Q: What does ML-DFT-r2SCAN give for Ni$_3$GaSi$_5$ in #156?
A: The estimated bandgap energy is 0.0 eV.

Q: What does ML-r²SCAN with HSE06 band edges give for a promethium atom occupying a silver lattice site (PmAg) in AgMg$_2$GaS$_4$ in #121 (under the most favorable growth conditions for the defect) (remark: further charges may be stable)?
A: The formation energy for E$_F$ in the middle of the band gap is 2.3 eV.

Q: What does ML-DFT-r2SCAN give for Na6H5Cl in C2/m?
A: The conduction-band effective mass is 0.7 m_0.

Task: estimate the ML-RPBE result for a (010)-oriented Cu$_2$HfGe surface in #63.
Answer: E$_{ad}$ of H using RPBE -0.2 eV

Task: estimate the ML-DFT-r2SCAN result for Al$_4$Cu$_2$AgPdAu$_2$ in #36.
Answer: plasma energy 5.4 eV

Q: What does ML-DFT-r2SCAN give for a (001)-oriented Fe$_8$Co$_2$Ge surface in #2?
A: The ΔE_F* (r2SCAN) is -1.1 eV.

Q: What does ML-DFT-r2SCAN give for Ba$_3$Tm$_9$In$_4$Ag$_{12}$ in #12 (remark: 4f levels left out)?
A: The estimated bandgap energy is 0.0 eV.

Q: What does ML-DFT-r2SCAN give for GdOsSi$_3$ in #60?
A: The K$_0$ is 143 GPa.

Q: What does ML-DFT-HSE06 give for Ba$_7$Nb$_4$MoO$_{20}$ in #156?
A: The estimated bandgap energy is 4.1 eV.

Q: What does ML-r²SCAN with HSE06 band edges give for an indium atom occupying a boron lattice site (InB) in BAs (boron arsenide) in #186 (under the most favorable growth conditions for the defect) (remark: further charges may be stable)?
A: The formation energy for E$_F$ in the middle of the band gap is 3.2 eV.

Task: estimate the ML-HSE06 with spin–orbit coupling result for the junction between Al$_x$Ga$_{1-x}$N (x = 0.875) and In$_{0.25}$Al$_{0.5625}$Ga$_{0.1875}$N, coherently strained to (0001)-oriented AlN (remark: this method failed a lab check).
Answer: VBO (Al$_{0.875}$Ga$_{0.125}$N − In$_{0.25}$Al$_{0.5625}$Ga$_{0.1875}$N) -0.8 eV

Q: What does ML-DFT-HSE06 give for ordered KTe$_{0.125}$S$_{0.875}$Au in Cmcm?
A: The high-frequency dielectric constant ε$_∞$ is 4.5.

Q: What does ML-r²SCAN+rVV10 with HSE06 band edges give for Pt(001) on BaF2(110) (fluorite structure)?
A: The electron injection barrier is 4.8 eV.

Q: What does ML-DFT-HSE06 give for a-Si$_{0.53}$Sc$_{0.26}$Al$_{0.14}$Ta$_{0.07}$O$_{1.84}$ (remark: a learned potential made the glass)?
A: The estimated E$_g$ including tail states is 5.5 eV.

Task: estimate the ML-DFT-r2SCAN result for a (10$\bar{1}$0)-oriented MgScZrN$_3$ surface in #151.
Answer: ionization potential 4.2 eV

Task: estimate the ML-HSE06 with spin–orbit coupling result for the junction between Hg$_{0.375}$Zn$_{0.5}$Cd$_{0.125}$Te and CdTe, coherently strained to (001)-oriented CdTe (remark: this method failed a lab check).
Answer: CBO (CdTe − Hg$_{0.375}$Zn$_{0.5}$Cd$_{0.125}$Te) 0.3 eV

Q: What does ML-DFT-r2SCAN give for ReVO$_4$ in #65?
A: The K$_0$ is 260 GPa.

Q: What does ML-r²SCAN with HSE06 band edges give for Ca$_2$N/AlGaN$_2$(000$\bar{1}$) (remark: this method failed a lab check)?
A: The electron injection barrier is 2.7 eV.

Q: What does ML-r²SCAN with HSE06 band edges give for Cd on Cu's site in Ca2CuCd2As3 in P63/mmc (remark: further charges may be stable)?
A: The (0/+1) CTL above the VBM is 0.7 eV.

Task: estimate the ML-r²SCAN+rVV10 with HSE06 band edges result for pyrochlore La$_2$Zr$_2$O$_7$(110) on a rhombohedral RbHoO$_2$(0001) substrate (remark: 4f levels left out).
Answer: VBO (La$_2$Zr$_2$O$_7$ − RbHoO$_2$) -2.5 eV

Q: What does ML-DFT-r2SCAN give for Y$_4$MnFeAgPd in #119?
A: The direction-averaged coefficient of linear thermal expansion (CLTE) at room temperature is 13 ×10⁻⁶ K⁻¹.

Q: What does ML-DFT-r2SCAN give for a-ZrO$_2$ with a crystalline MoZrC$_2$ overlayer (remark: a learned potential made the glass)?
A: The unrelaxed work of adhesion is 2.0 J/m^2.

Q: What does ML-DFT-r2SCAN give for the a-SiO$_2$/a-HfO$_2$ heterostructure with a ternary oxide interlayer of 50 cation% Ho and 50 cation% W (remark: a learned potential made the glass; this method failed a lab check; the HfO2 is largely crystalline)?
A: The gate threshold voltage shift is -0.19 V.

Q: What does ML-DFT-r2SCAN give for amorphous As oxynitride with 32% N (remark: a learned potential made the glass)?
A: The estimated E$_g$ including tail states is 2.4 eV.